Surrogate-model predictions

At the ML-predicted r²SCAN+rVV10 level, FeB-type ZrGe(001)/rhombohedral Bi(0001) shows a work of separation (WoS) of 0.89 J m-2. At the ML-predicted r²SCAN+rVV10 level, monoclinic TaSe$_{3}$(001)/cubic Laves phase ScNi$_{2}$(100) shows a work of separation (WoS) of 2.49 J m-2. According to ML-predicted r²SCAN+rVV10, CuPd(110) on VSi2(0001) (C40 structure) (remark: this method has passed no lab check, and failed one on pairs that react) has an interfacial cleavage energy of 3.86 J m-2. According to ML-predicted r²SCAN+rVV10, the Hf(0001)/NbN(001) interface (remark: this method has passed no lab check, and failed one on pairs that react) has an interfacial cleavage energy of 3.14 J m-2. According to ML-predicted r²SCAN+rVV10, CsCl-type NdCd(110)/fcc Cu(100) has a work of separation (WoS) of 2.55 J m-2. According to ML-predicted r²SCAN+rVV10, R-3m PtTe(0001) on P63/mcm Sc5Si3(0001) has a work of separation (WoS) of 1.86 J m-2. At the ML-predicted r²SCAN+rVV10 level, hexagonal AuSn(0001)/NaTl-type LiGa(110) shows a work of separation (WoS) of 2.04 J m-2. According to ML-predicted r²SCAN+rVV10, Pb(111) on BeAl2O4(100) (olivine structure) (remark: this method failed a lab check: a work of adhesion's change between two substrates) has an interfacial cleavage energy of 0.84 J m-2. At the ML-predicted r²SCAN+rVV10 level, the Cu$_{3}$Au(111)/KMgF$_{3}$(110) interface (remark: this method failed a lab check: a work of adhesion's change between two substrates) shows an interfacial cleavage energy of 0.48 J m-2. At the ML-predicted r²SCAN+rVV10 level, monoclinic CoGe(110)/cubic CaSe(100) (remark: this method failed a lab check: work of separation) shows a work of separation (WoS) of 0.84 J m-2. According to ML-predicted r²SCAN+rVV10, face-centered cubic Ni(100)/stannite Cu$_{2}$CdSnTe$_{4}$(001) (remark: this method failed a lab check: work of separation) has a work of separation (WoS) of 2.19 J m-2. According to ML-predicted r²SCAN+rVV10, orthorhombic V$_{3}$B$_{4}$(001)/orthorhombic BaZnOS(010) (remark: this method failed a lab check: work of separation) has a work of separation (WoS) of 1.29 J m-2. At the ML-predicted r²SCAN+rVV10 level, hexagonal Zr$_{5}$Al$_{3}$C(0001)/hexagonal LaSeF(0001) (remark: this method failed a lab check: work of separation) shows a work of separation (WoS) of 1.82 J m-2. According to ML-predicted r²SCAN+rVV10, cubic V$_{3}$Si(100)/tetragonal Ba$_{2}$Nb$_{5}$O$_{9}$(001) has a work of separation (WoS) of 2.1 J m-2. According to ML-predicted r²SCAN+rVV10, Fm-3m HfC(100) on P6/mmm LaZn5(10-10) has a work of separation (WoS) of 2.19 J m-2. At the ML-predicted r²SCAN+rVV10 level, orthorhombic CoGe$_{2}$(110)/rock-salt InTe(110) shows a work of separation (WoS) of 1.55 J m-2. At the ML-predicted r²SCAN+rVV10 level, the Tl(0001)/ZrN(001) interface (remark: this method has passed no lab check, and failed one on pairs that react) shows an interfacial cleavage energy of 1.17 J m-2. According to ML-predicted r²SCAN+rVV10, trigonal La$_{2}$O$_{3}$(0001)/monoclinic GdNbO$_{4}$(010) has a work of separation (WoS) of 1.49 J m-2. According to ML-predicted r²SCAN+rVV10, hexagonal LiPd(0001)/hexagonal BaAgSb(11$\bar{2}$0) (remark: this method failed a lab check: work of separation) has a work of separation (WoS) of 1.72 J m-2. At the ML-predicted r²SCAN+rVV10 level, Cmcm TaB(111) on P4/mmm PdHg(110) shows a work of separation (WoS) of 2.8 J m-2. According to ML-predicted r²SCAN+rVV10, orthorhombic Ni$_{2}$Ge(100)/rock-salt TbAs(100) has a work of separation (WoS) of 1.68 J m-2. At the ML-predicted r²SCAN+rVV10 level, Y(0001) on BeAl2O4(100) (olivine structure) (remark: this method failed a lab check: a work of adhesion's change between two substrates) shows an interfacial cleavage energy of 2.48 J m-2. At the ML-predicted r²SCAN+rVV10 level, tetragonal W$_{5}$Si$_{3}$(101)/monoclinic Pd$_{7}$Se$_{2}$(100) shows a work of separation (WoS) of 3.76 J m-2. According to ML-predicted r²SCAN+rVV10, the Li(110)/LiCl(110) interface (remark: this method failed a lab check: a work of adhesion's change between two substrates) has an interfacial cleavage energy of 0.54 J m-2.